Properties predicted by machine learning.

## RuAc3O7 (space group Amm2), absolute temperature 300 K
ML-r2SCAN results
isotopically pure lattice thermal conductivity: 1.95 W/(m K)

## C7H10S2 (space group Fdd2), at 300 K
ML-r2SCAN results
isotopically pure lattice thermal conductivity: 1.30 W/(m K)

## Sc3Gd3TeO12 (space group P-1), temperature: 300
ML-r2SCAN results
mean lattice thermal conductivity with one isotope of each element at 300 K by the Boltzmann equation in r2SCAN: 3.5 W/(m K)

## In6Cu3AgSiTe13 (space group P1), temperature: 300
ML-r2SCAN results
mean lattice thermal conductivity with one isotope of each element at 300 K by the Boltzmann equation in r2SCAN: 2.17 W/(m K)

## ZnCdHg2Te4 (space group I-4), temperature: 300
ML-r2SCAN+rVV10 results
mean lattice thermal conductivity with one isotope of each element at 300 K by the Boltzmann equation in r2SCAN: 0.83 W/(m K)

## AlCdPSe (space group R3m), absolute temperature 300 K
ML-r2SCAN+rVV10 results
isotopically pure lattice thermal conductivity: 13.2 W/(m K)

## Hg3FeSb4P6 (space group P21), absolute temperature 300 K
ML-r2SCAN results
isotopically pure lattice thermal conductivity: 0.81 W/(m K)

## BaSb2S4 (space group P21/c), at 300 K
ML-r2SCAN+rVV10 results
isotopically pure lattice thermal conductivity: 0.88 W/(m K)